Predictions of a model fitted to DFT for real and hypothetical materials.

Hf3ZrBi2P2 (space group P3m1) was studied in ML-r2SCAN, where its K equals 118 GPa.
Within ML-r2SCAN+U, BaMgZn2S4O16 (space group P-1) is found to have a K of 58 GPa.
Within ML-r2SCAN, TiMn2P12 (space group C2/c) is found to have a K of 130 GPa.
Within ML-r2SCAN, ScZn11Al (space group C2/m) is found to have a K of 97 GPa.
Ru6AuIn8 (space group R-3) was studied in ML-r2SCAN, where its K equals 136 GPa.
Within ML-r2SCAN+U, Ba3Dy2NiTeN2O15 (space group C2/m) is found to have a K of 90 GPa.
Within ML-r2SCAN, Sr2NiZrO6 (space group P21/c) is found to have a K of 171 GPa.
Sr3Co4Cu2 (space group C2/m) was studied in ML-r2SCAN, where its K equals 51 GPa.
Within ML-r2SCAN, CaFe4C (space group P6/mmm) is found to have a K of 124 GPa.
Hf2Ir6C (space group Fm-3m) was studied in ML-r2SCAN, where its K equals 311 GPa.
Within ML-r2SCAN+rVV10, MnOSe (space group P3m1) is found to have a K of 35 GPa.
AgMgInTe3 (space group Cm) was studied in ML-r2SCAN+rVV10, where its K equals 41 GPa.